Machine-learning estimates (not first-principles results)

Calculations on Ti4MoRu3 (space group P4/mmm) with ML-r2SCAN meta-GGA yield an energy of formation of -0.63 eV/atom.